Estimates for ideal, clean interfaces

Within ML-predicted r²SCAN+rVV10, InN(11-20) (P63mc) covered by TaN(11-20) (P-62m) (remark: this method failed a lab check: work of separation) is found to have a W_sep of 1.01 J/m^2.